Estimates for ideal, clean interfaces

Crystal	Method	Remark	Work of separation (WoS) [J m-2]
cubic VH2(111)/rhombohedral Al6Ge5(10-11) interface	ML-r²SCAN+rVV10	this method failed a lab check: work of separation	1.3
α-Ga(001)/hexagonal AuSn(0001) interface	ML-r²SCAN+rVV10	-	2.2